crystal & space group & theory & result \\
\hline
Pb2S5 & C2 & ML-HSE06 & ε$_{inf}$ 9.0 \\
Mg3N2 & Pnma & ML-r²SCAN & high-frequency dielectric constant ε$_∞$ (r2SCAN) 5.23 \\